compound & theory & remark & valence band offset (Al$_{0.0625}$Ga$_{0.9375}$N relative to In$_{0.0625}$Al$_{0.9375}$N) [eV] \\
\hline
AlGaN (6.25% Al)/InAlN (6.25% In) heterojunction, (0001) orientation, at the in-plane lattice constant of ZnO & ML-HSE06 + SOC & this method failed a lab check & 0.43 \\